Rough figures, taken from calculations and perturbed at random.

The approximate r2SCAN meta-GGA lowest energy found at a separation of 4.37 Å relative to the nearest-neighbor pair (charge state 0) for a Ca_Al-Zr_Al pair in wurtzite AlN is 0.47 eV.
Here the lowest energy found at a separation of 4.91 Å relative to the nearest-neighbor pair (charge state +3) for Nb on Zr's site next to a vacancy of O in monoclinic ZrO2 (P21/c) is given by approximate r2SCAN meta-GGA as 0.0 eV.
Modelling Ca on Al's site next to a vacancy of O in alpha-Al2O3 (R-3c) with approximate r2SCAN meta-GGA, one finds that the lowest energy found at a separation of 4.16 Å relative to the nearest-neighbor pair (charge state +1) is 0.59 eV.
In approximate r2SCAN meta-GGA, the lowest energy found at a separation of 3.73 Å relative to the nearest-neighbor pair (charge state +1) associated with In on Ga's site next to O on N's site in wurtzite GaN (P63mc) is 0.28 eV.
For a Ga_Al-Ti_Al pair in alpha-Al2O3 (R-3c, #167), the lowest energy found at a separation of 3.85 Å relative to the nearest-neighbor pair (charge state +1) at the approximate r2SCAN meta-GGA level of theory is about -0.29 eV.
With the approximate r2SCAN meta-GGA functional, the lowest energy found at a separation of 3.85 Å relative to the nearest-neighbor pair (charge state -2) for a Ga_Si-In_Si pair in diamond cubic Si (Fd-3m, #227) works out to 0.06 eV.
System: a N_O-Sn_Hf pair in monoclinic HfO2 (P21/c, #14); functional: approximate r2SCAN meta-GGA; lowest energy found at a separation of 4.92 Å relative to the nearest-neighbor pair (charge state -1): 0.23 eV.
System: As on Si's site next to Ge on Si's site in 4H-SiC (P63mc); functional: approximate r2SCAN meta-GGA; lowest energy found at a separation of 4.36 Å relative to the nearest-neighbor pair (charge state +1): about 0.13 eV.
For the lowest energy found at a separation of 4.2 Å relative to the nearest-neighbor pair (charge state -4) of C on O's site next to Sr on Hf's site in HfZrO4 (Pc, an ordered alloy), approximate r2SCAN meta-GGA yields -1.0 eV.
Estimated lowest energy found at a separation of 4.65 Å relative to the nearest-neighbor pair (charge state +2) for a F_O-Si_Sc pair in cubic Sc2O3 (Ia-3, #206) (approximate r2SCAN meta-GGA): 0.58 eV.
